Estimated by a model fitted to DFT

monoclinic ZrO2, substitutional Ba on the Zr sublattice diffusing with a Zr vacancy in charge state -6 by estimated r2SCAN → migration enthalpy 2.91 eV